Calculated results with some random noise added

With approximate HSE06, we obtain for the Mg–Mg complex (MgHf–MgHf) in o-hafnium oxide (space group Pca2₁, #29) (remark: the host may rearrange around Mg_Hf–Mg_Hf(0); the host may rearrange around Mg_Hf(0)) a binding energy Eb (positive means attraction) for neutral defects of 1.94 eV.